Calculated results with some random noise added

Compound  Symmetry  Case  Theory  Remark  Result
monoclinic ZrO2  -  1NN complex of Mg substituting for Zr with the Y_Zr substitutional defect  approximate HSE06  -  ε(0/-1) referenced to the valence band edge 1.09 eV
CaF2  Fm-3m  single O atom replacing F as a nearest neighbour of Na occupying one Ca site  approximate HSE06  the host may rearrange around Na_Ca–O_F(+1); the host may rearrange around Na_Ca–O_F(0)  position of the +1/0 level above the VBM 1.55 eV
bixbyite In2O3  -  C_O-V_O pair  approximate HSE06  C_O–v_O(+6) may not be converged; the host may rearrange around C_O–v_O(+4)  ε(+6/+4) above the valence band maximum 1.84 eV
molybdenite (MoS2)  P63/mmc  F occupying one S site with one C atom in place of a host S atom as its nearest neighbour  approximate HSE06  -  -1/-2 level relative to the VBM 1.15 eV
alpha-Al2O3  R-3c  single C atom replacing Al as a nearest neighbour of a vacancy left by a missing O atom  approximate HSE06  C_Al–v_O(+3) may not be converged; C_Al–v_O can rearrange into a lower defect  +3/+1 level relative to the VBM 3.2 eV
zinc-blende SiGe  -  P at a site normally held by Si and a vacancy on the Ge sublattice on neighbouring sites, an ordered alloy  approximate HSE06  P_Si–v_Ge(+1) can rearrange into a lower defect; P_Si–v_Ge(0) can rearrange into a lower defect; at or just beyond a band edge in HSE06  +1/0 thermodynamic level (from VBM) -0.28 eV
monoclinic HfO2  -  Ba substituting for Hf next to Ta on the Hf site  approximate HSE06  -  ε(-2/-3) referenced to the valence band edge 5.35 eV
wurtzite AlN  -  nearest-neighbor pair of a vacant Al site and C replacing a N atom  approximate HSE06  C_N–v_Al can rearrange into a lower defect  ε(-2/-3) referenced to the valence band edge 2.54 eV
wurtzite GaN  P63mc  Ca substituting for Ga directly beside a single Zn atom replacing Ga  approximate HSE06  -  E(-1/-2) − E_VBM 0.87 eV
HfZrO4  Pc  complex of the La-on-Hf substitution and a single La atom replacing Zr at nearest-neighbour separation, an ordered alloy  approximate HSE06  -  position of the 0/-2 level above the VBM 1.1 eV
germanium  -  vacancy of Ge next to interstitial Li  approximate HSE06  the atom fills the vacancy  -1/-2 charge-state transition energy above the VBM 0.12 eV
4H-silicon carbide  -  pair made of boron at the silicon position and vanadium at the silicon position  approximate hybrid DFT (HSE06)  -  ε(-1/-2) − Ev 2.87 eV